Estimates for ideal, clean interfaces

body-centered cubic Li(111) on orthorhombic Ti3B4(001) / estimated r²SCAN+rVV10 / work of separation (WoS) 1.52 J m-2
face-centered cubic Pb(110) on 1T-PtTe2(0001) / estimated r²SCAN+rVV10 / work of separation (WoS) 0.63 J m-2
hexagonal Ta2GaC(0001) on hexagonal Zr5Si3(10-10) / estimated r²SCAN+rVV10 / work of separation (WoS) 4.74 J m-2
Cmcm CaTi2O4(010) on Im-3m Ta(110) / estimated r²SCAN+rVV10 / work of separation (WoS) 3.02 J m-2
monoclinic Hf2Te(001) on cubic VN(100) / estimated r²SCAN+rVV10 / work of separation (WoS) 1.5 J m-2
tetragonal Zr3Te(110) on monoclinic ZrTe3(001) / estimated r²SCAN+rVV10 / work of separation (WoS) 2.68 J m-2
monoclinic YTaO4(001) on triclinic HfZrO4(001) [baddeleyite (001)] / estimated r²SCAN+rVV10 / work of separation (WoS) 2.99 J m-2
tetragonal Nb3B2(100) on tetragonal Fe2B(101) / estimated r²SCAN+rVV10 / work of separation (WoS) 4.41 J m-2
Pm-3m LaB6(111) on Fm-3m NiSi2(111) / estimated r²SCAN+rVV10 / work of separation (WoS) 1.61 J m-2
tetragonal TiAl(001) on cubic Mg3NF3(100) / estimated r²SCAN+rVV10 (remark: this method failed a lab check: work of separation) / work of separation (WoS) 1.47 J m-2
cubic CoSi2(110) on cubic LaPb3(100) / estimated r²SCAN+rVV10 / work of separation (WoS) 2.11 J m-2
tetragonal Pd4S(001) on spinel MgSc2S4(110) / estimated r²SCAN+rVV10 (remark: this method failed a lab check: work of separation) / work of separation (WoS) 1.82 J m-2
P63/mmc Ti3Al(10-10) on Pnma Co2Si(001) / estimated r²SCAN+rVV10 / work of separation (WoS) 4.41 J m-2
monoclinic CoGe(001) on SiC(111)B [F-43m] / estimated r²SCAN+rVV10 (remark: this method failed a lab check: work of separation) / work of separation (WoS) 3.62 J m-2
ζ-Fe2N-type W2C(101) on hexagonal Ti(10-10) / estimated r²SCAN+rVV10 / work of separation (WoS) 5.91 J m-2
cubic MgAg(100) on tetragonal TiAlN2(001) [rock salt (100)] / estimated r²SCAN+rVV10 / work of separation (WoS) 1.5 J m-2